Q: What does ML-DFT-r2SCAN give for SrLaSi3 (Cmcm)?
A: The ε_2^inter(2 eV) is 10.1.

Task: estimate the ML-DFT-r2SCAN result for Ba2AlAs2 (Immm).
Answer: vibrational free energy at 1000 K -482 meV/atom